Estimates for ideal, clean interfaces

crystal & method & remark & work of separation [J/m^2] \\
\hline
aluminum (111)/yttrium niobate (22-1) & ML-r²SCAN+rVV10 & this method failed a lab check: work of separation & 0.98 \\
I4/mmm Sr4P2O(001) on Fm-3m SrSe(100) & ML-r²SCAN+rVV10 & - & 0.61 \\